Estimated by a model fitted to DFT

InGaZnO$_{4}$ (No. 10), ($\mathrm{B_{Ga}}$–$\mathrm{Hf_{In}}$) defect complex, ordered mixed crystal | surrogate HSE (remark: shallow levels aren't counted) | transition level below conduction band (+2/+1) 2.98 eV
wurtzite GaN (No. 186), ($\mathrm{Fe_{Ga}}$–$\mathrm{C_{i}}$) defect complex | estimated HSE (remark: shallow levels aren't counted) | transition level above valence band (+2/+1) 0.67 eV
Ge (No. 227), Sb interstitial migration, diamond-cubic, singly positive | surrogate HSE | migration barrier 0.97 eV
rutile SnO2 (P42/mnm), Ca on Sn's site next to F on O's site | estimated HSE (remark: shallow levels aren't counted) | transition level above valence band (+1/0) 0.58 eV